Surrogate-model predictions

| formula | theory | remark | result |
|---|---|---|---|
| NbSi₂(0001)/Nb₃Si₂(100) stack | ML-estimated r2SCAN+rVV10 | - | interface separation energy 3.7 J/m2 |
| Ti₃SiC₂(0001)/BaCO₃(100) stack | ML-estimated r2SCAN+rVV10 | this method failed a lab check: work of separation | interface separation energy 1.6 J/m2 |
| C2/m CuAl(001) on P4/mmm BaNb7O9(001) | ML-estimated r2SCAN+rVV10 | - | interface separation energy 1.4 J/m2 |
| Al(111) coating on Ta-terminated 211 MAX-type Ta₂AlC(0001) | ML-estimated r2SCAN+rVV10 | this method has passed no lab check, and failed one on pairs that react | work of interfacial separation per unit area 4 J/m2 |
| LaNi₂(100)/Bi₂TeO₆(010) stack | ML-estimated r2SCAN+rVV10 | this method failed a lab check: work of separation | interface separation energy 3.5 J/m2 |
| P3121 AlAsO4(10-12) on Fd-3m C(110) | ML-estimated r2SCAN+rVV10 | - | interface separation energy 2 J/m2 |
| YIr₂(100)/NaN₃(01-12) stack | ML-estimated r2SCAN+rVV10 | this method failed a lab check: work of separation | interface separation energy 1 J/m2 |
| Co₂Al₉(011)/NbSe₂(0001) stack | ML-estimated r2SCAN+rVV10 | - | interface separation energy 1.5 J/m2 |
| MoN(10-10)/MgS(100) stack | ML-estimated r2SCAN+rVV10 | this method failed a lab check: work of separation | interface separation energy 1 J/m2 |
| Ti₆Ge₅(010)/Pb(111) stack | ML-estimated r2SCAN+rVV10 | - | interface separation energy 1.6 J/m2 |
| Ta(110)/Ba₄Sb₂O(001) stack | ML-estimated r2SCAN+rVV10 | this method failed a lab check: work of separation | interface separation energy 1.3 J/m2 |
| Cmcm SrSn(001) on R-3m HgIn(01-12) | ML-estimated r2SCAN+rVV10 | - | interface separation energy 1.2 J/m2 |
| P6/mmm ZrB2(10-11) on P4/mbm Nb3B2(110) | ML-estimated r2SCAN+rVV10 | - | interface separation energy 4.5 J/m2 |
| Fm-3m PbF2(110) on Pa-3 PtAs2(110) | ML-estimated r2SCAN+rVV10 | - | interface separation energy 0.6 J/m2 |
| YAlO₃(100)/K₂S₃(100) stack | ML-estimated r2SCAN+rVV10 | - | interface separation energy 0.9 J/m2 |
| MgB₂(10-11)/KZnF₃(100) stack | ML-estimated r2SCAN+rVV10 | this method failed a lab check: work of separation | interface separation energy 1.4 J/m2 |
| Ba₃In₂O₆(001)/CaIn₂P₂(10-10) stack | ML-estimated r2SCAN+rVV10 | - | interface separation energy 0.9 J/m2 |
| TiB₂(0001)/WB₂(0001) stack | ML-estimated r2SCAN+rVV10 | - | interface separation energy 8.4 J/m2 |
| TiN(001) coating on FeB-type TiB(101) | ML-estimated r2SCAN+rVV10 | this method has passed no lab check, and failed one on pairs that react | work of interfacial separation per unit area 2.6 J/m2 |
| ZnAs(001)/polar orthorhombic ZrO₂(100) stack | ML-estimated r2SCAN+rVV10 | - | interface separation energy 0.8 J/m2 |
| C2/m Ga2O3(100) on C2/m HgCdO2(11-1) | ML-estimated r2SCAN+rVV10 | - | interface separation energy 0.8 J/m2 |
| CuAl₂(110)/W₅Si₃(110) stack | ML-estimated r2SCAN+rVV10 | - | interface separation energy 3.4 J/m2 |
| YNi₂(111)/AuZn(111) stack | ML-estimated r2SCAN+rVV10 | - | interface separation energy 3.4 J/m2 |
| Fm-3m VH2(110) on I4/mmm In(001) | ML-estimated r2SCAN+rVV10 | - | interface separation energy 1.5 J/m2 |